These calculated values have been blurred a little, so none is exact

When Hf on the Zr sublattice as a nearest neighbour of Sc at a site normally held by Zr in monoclinic ZrO2 is calculated with approximate HSE06, the energy released by the reaction Hf_Zr(0) + Sc_Zr(0) → Hf_Zr–Sc_Zr(0) is -0.37 eV. When the nearest-neighbour pair of the Sn-on-Si substitution and B occupying one Si site in silicon is calculated with approximate HSE06, the binding energy of the pair in charge state -1 is 0.11 eV. When the In_C–V_C complex in the -2 charge state in diamond (unpaired electrons: 1) is calculated with approximate r2SCAN (remark: r2SCAN's barrier changed by -0.86 eV from the smaller supercell to the larger, so it may not be converged in the cell's size), the kinetic barrier to long-range diffusion (in all three dimensions) is 10.64 eV. When chlorine substituting for carbon beside a B_Si substitution in 4H-SiC is calculated with approximate HSE06, the ε(0/-1) referenced to the valence band edge is 3.16 eV. We ran approximate HSE06 on the C_N substitutional defect as a nearest neighbour of Be occupying one Al site in wurtzite AlN and found that its binding energy (positive if they attract) (Fermi level at mid-gap) is -0.61 eV. When H_i in NiSi (orthorhombic) is calculated with approximate r2SCAN, the kinetic barrier to long-range diffusion (along [0 1 0]) is 0.56 eV. We ran approximate HSE06 on an empty Ga lattice site with one Si atom in place of a host Ga atom as its nearest neighbour in zinc-blende GaP (remark: Si_Ga–v_Ga can rearrange into a lower defect; v_Ga can rearrange into a lower defect) and found that its binding energy at E_F = mid-gap is 1.34 eV. We ran approximate r2SCAN on As migration by the interstitial mechanism in Cu2O (space group Pn-3m) (cuprite, charge +1) (remark: The lowest form's or the saddle's largest moves, in the smaller cell and then in HSE06, add up to over 0.8 Å, so HSE06's value is less sure) and found that its long-range migration barrier (in all three dimensions) is 0.42 eV.